Approximate values: calculated results with some random noise added.

Approximate hybrid DFT (HSE06) complex binding energy for neutral pair from neutral constituents (isolated defects minus complex) for a substitutional yttrium impurity at the aluminum site neighboring a substitutional titanium impurity at the aluminum site in wurtzite AlN: about 0.07 eV.
The approximate hybrid DFT (HSE06) value of the complex binding energy for neutral pair from neutral constituents (isolated defects minus complex) for a substitutional tin impurity at the zinc site neighboring a substitutional nitrogen impurity at the oxygen site in wurtzite ZnO (P63mc) is about 2.7 eV.
Entry for F on O's site next to Sn on Zn's site in wurtzite ZnO (P63mc): approximate hybrid DFT (HSE06) complex binding energy for neutral pair from neutral constituents (isolated defects minus complex) = about 0.43 eV.
Within approximate hybrid DFT (HSE06), the complex binding energy for neutral pair from neutral constituents (isolated defects minus complex) for a substitutional tungsten impurity at the hafnium site neighboring a substitutional gallium impurity at the hafnium site in ZrHfO4 (Pc, ordered alloy phase) (remark: a level of Ga_Hf–W_Hf may be missing) comes to 3.2 eV.
Property: complex binding energy for neutral pair from neutral constituents (isolated defects minus complex); system: a missing carbon atom neighboring a substitutional boron impurity at the silicon site in 4H-SiC; approximate hybrid DFT (HSE06) value: about 3.02 eV.
The predicted complex binding energy for neutral pair from neutral constituents (isolated defects minus complex) for a substitutional hafnium impurity at the aluminum site neighboring a substitutional calcium impurity at the lanthanum site in rhombohedral AlLaO3 (R-3c), using approximate hybrid DFT (HSE06), is 6.0 eV.
The predicted complex binding energy for neutral pair from neutral constituents (isolated defects minus complex) for C on N's site next to Li on Al's site in wurtzite AlN (P63mc) (remark: C_N–Li_Al can rearrange into a lower defect), using approximate hybrid DFT (HSE06), is about 1.2 eV.
